Output of a DFT surrogate for real and hypothetical materials (not calculations).

ML-r2SCAN predicts that a (010) slab of Al<sub>2</sub>Ni<sub>3</sub>Ca (Cmmm) has a work function φ of 3.14 eV.

ML-r2SCAN gives amorphous SiO<sub>2</sub>/HfO<sub>2</sub> with a mixed-oxide dipole layer (50% Lu, 50% Ti) (remark: a learned potential made the glass; this method failed a lab check; the HfO2 is largely crystalline) a V<sub>th</sub> shift of -0.091 V.

ML-r2SCAN gives Rh<sub>4</sub>LaSi<sub>4</sub> (I4/m) a plasma frequency of 3.10 eV.

ML-r2SCAN gives Pt<sub>2</sub>LaO<sub>4</sub> (I-4m2) a formation enthalpy of -1.68 eV/atom.

ML-r2SCAN gives Mn<sub>3</sub>Tm<sub>3</sub>P<sub>2</sub>Si (P-62m) a bulk modulus B of 94 GPa.

ML-r2SCAN+rVV10 with HSE06 band edges predicts that the hafnium disulfide (0001)/magnesium silicon nitride (010) heterojunction has a barrier height for holes going from HfS<sub>2</sub> to MgSiN<sub>2</sub> of -0.09 eV.

ML-r2SCAN with HSE06's shift predicts that Bi<sub>2</sub>O<sub>3</sub>-B<sub>2</sub>O<sub>3</sub>-GeO<sub>2</sub> glass (31.9 mol% B<sub>2</sub>O<sub>3</sub> and 27.6 mol% GeO<sub>2</sub>, balance Bi<sub>2</sub>O<sub>3</sub>) (remark: a learned potential made the glass; this method failed a lab check) has a predicted Tauc optical gap of 3.98 eV.

ML-r2SCAN predicts that Ta<sub>0.65</sub>Si<sub>0.35</sub>O<sub>x</sub>N<sub>y</sub> glass (N/(N+O) = 0.15) (remark: a learned potential made the glass) has a DC dielectric constant of 12.9.

ML-PBEsol gives the (110) surface of HoIr2Ni (P4/mmm) an E<sub>surf</sub> of 2.11 J/m^2.

ML-r2SCAN with HSE06 band edges predicts that a missing Ta atom (V<sub>Ta</sub>) in AgAl<sub>2</sub>TaSrO<sub>7</sub> (Pm) (Δμ at the growth limit of lowest defect ΔH<sub>f</sub>) (remark: further charges may be stable) has a formation energy with the Fermi level at midgap of 2.53 eV.

ML-r2SCAN gives Zn<sub>4</sub>Sc<sub>3</sub>Pt (P4/mmm) a bulk modulus B of 101 GPa.

ML-r2SCAN and r2SCAN+rVV10 predicts that KCaP (P4/nmm) has an ε<sub>∞</sub> of 4.94.